Values estimated by a neural network for known or invented materials.

formula & symmetry & system & method & remark & result \\
\hline
CaSrCuAlO3Te & P4/nmm, No. 129 & - & ML-HSE06+D3 & - & estimated energy gap 2.32 eV \\
a-Si0.7La0.3O1.85/GaSb insulator-semiconductor interface & - & - & ML-r2SCAN with hybrid band edges & a learned potential made the glass; this method failed a lab check & conduction band offset (CBO, Si0.7La0.3O1.85 relative to GaSb) 3.32 eV \\
NaCd2GaTe4 & I-42m, No. 121 & - & ML-r2SCAN & - & lattice contribution to the thermal conductivity at room temperature (directional average, single isotope per element, r2SCAN + BTE) 1.49 W m⁻¹ K⁻¹ \\
La4Gd2Hf4C2O21 & Fd-3m, No. 227 & - & ML-r2SCAN & - & optical dielectric constant 4.19 \\
In0.625Ga0.375As0.5625P0.4375/GaAs0.4375Sb0.5625, pseudomorphic on InP(001) & - & - & ML-HSE06+SOC & this method failed a lab check & band offset VBM(In0.625Ga0.375As0.5625P0.4375) − VBM(GaAs0.4375Sb0.5625) -0.57 eV \\
SrInNb2O6 & Fm-3m, No. 225 & - & ML-r2SCAN & - & formation energy from the elements -2.65 eV per atom \\
Ba2Mg9In3 & C2/c, No. 15 & - & ML-r2SCAN & - & estimated energy gap 0.00 eV \\
Sc2MoO6 & P42/mnm & - & ML-r2SCAN+U, without spin-orbit coupling, averaged at 300 K, over all directions & - & average hole effective mass 2.06 m_e \\
amorphous Si44Al41Ti8Mg7 oxide & - & - & ML-r2SCAN & a learned potential made the glass & estimated gap with tail states 3.19 eV \\
Ti5Cr2C7 & P-1, No. 2 & (12-1) face & ML-r2SCAN & - & E_vac − EF 4.26 eV \\
In2AlCrS6 & C2/c, No. 15 & - & ML-r2SCAN & - & effective mass of a hole (m*h) 1.68 m_e \\
F-43m ZnS(110) on Fm-3m ZrN(100) & - & - & ML-r2SCAN+rVV10 & this method failed a lab check & work of separation 1.09 J m⁻² \\